Machine-learning estimates, not calculations

TiPtGe(100) (F-43m) covered by Cu$_2$CdSnTe$_4$(001) (I-42m) / ML-r²SCAN+rVV10 / interfacial work of separation: 1.94 J m-2
ZrOS(110) (P2$_1$3) covered by Pt$_3$Si(10-1) (C2/m) / ML-r²SCAN+rVV10 (remark: this method failed a lab check: work of separation) / interfacial work of separation: 1.63 J m-2